Estimated by a model fitted to DFT

[ML-predicted r2SCAN+rVV10] orthorhombic Na2PtO2(010) with a zircon-type HfSiO4(101) overlayer: work per unit area to separate the interface into two free surfaces = 1.3 J/m^2
[ML-predicted r2SCAN+rVV10] Pmc21 AlInN2(010) [wurtzite (10-10)] on P-3m1 Tm2O2S(0001): work per unit area to separate the interface into two free surfaces = 1.5 J/m^2
[ML-predicted r2SCAN+rVV10] CsCl-type VTc(111) with a face-centered cubic Rh(111) overlayer: work per unit area to separate the interface into two free surfaces = 5.4 J/m^2
[ML-predicted r2SCAN+rVV10] Nb(110)/B-terminated MgB2(0001) interface (remark: this method has passed no lab check, and failed one on pairs that react): reversible work per unit area to separate the interface into two free surfaces = 7.1 J/m^2